Within ML-r2SCAN+rVV10, a (001) slab of Cd3As2 (No. 12) is found to have a directionally averaged tensile surface stress of 0.02 N/m. Rb2KU2O7 (Cmcm) was studied in ML-r2SCAN+U shifted to the HSE06 gap, where its absorption threshold for vertical transitions at α = 1 μm⁻¹ equals 4.27 eV. Within ML-r2SCAN meta-GGA, Y4Ga3Si (No. 25) is found to have an elastic modulus c66 of 81.9 GPa. Within ML-r2SCAN meta-GGA, Mg16Ti7GeO32 (C2) (at 300 K) is found to have a frequency at 50% cumulative lattice thermal conductivity of 77.8 1/cm.